formula & symmetry & system & method & result \\
\hline
MoMnNi$_{2}$O$_{6}$ & Fm$\bar{3}$m & at 300 K & ML-r²SCAN+U & κ$_{lat}$ without phonon-isotope scattering 5 W m⁻¹ K⁻¹ \\
Ca2MgBe6Al3As9 & P312 & - & ML-r2SCAN meta-GGA & mean κ$_{lat}$ at room temperature with no phonon–isotope scattering (r2SCAN phonon BTE) 8 W m⁻¹ K⁻¹ \\
Ti$_{2}$MnMgO$_{6}$ & R$\bar{3}$ & at 300 K & ML-r²SCAN+U & κ$_{lat}$ without phonon-isotope scattering 8 W m⁻¹ K⁻¹ \\
MnFeP$_{2}$O$_{7}$ & P1 & at 300 K & ML-r²SCAN+U & κ$_{lat}$ without phonon-isotope scattering 2.3 W m⁻¹ K⁻¹ \\
YVO4 & I41/a & at 300 K & ML-r2SCAN meta-GGA & κ$_{lat}$ without phonon-isotope scattering 7 W m⁻¹ K⁻¹ \\
NaHWS$_{4}$ & P2$_{1}$/c & at 300 K & ML-r2SCAN meta-GGA & κ$_{lat}$ without phonon-isotope scattering 0.6 W m⁻¹ K⁻¹ \\
BaH$_{2}$F$_{4}$ & Fddd & at 300 K & ML-r2SCAN meta-GGA & κ$_{lat}$ without phonon-isotope scattering 1.6 W m⁻¹ K⁻¹ \\
In$_{2}$Cd$_{2}$Te$_{5}$ & P2$_{1}$ & - & ML-r²SCAN+rVV10 & mean κ$_{lat}$ at room temperature with no phonon–isotope scattering (r2SCAN phonon BTE) 1.7 W m⁻¹ K⁻¹ \\